- a-ZrO<sub>2</sub> covered by crystalline Ti<sub>3</sub>W: ML-r2SCAN (remark: a learned potential made the glass) unrelaxed W<sub>ad</sub> 4.55 J/m2
- K (110) coating on B-ended VB<sub>2</sub> (0001): ML-r2SCAN+rVV10 (remark: this method failed a lab check) ideal work of separation (W<sub>sep</sub>) 1.77 J/m2
- Os (0001) coating on B-ended MgB<sub>2</sub> (0001): ML-r2SCAN+rVV10 (remark: this method failed a lab check) ideal work of separation (W<sub>sep</sub>) 5.58 J/m2
- La-B-Ti-Nb-O glass (cation ratio La:B:Ti:Nb = 57:25:13:5): ML-r2SCAN+rVV10 (remark: a learned potential made the glass) formation energy per atom (E<sub>form</sub>) -3.44 eV/atom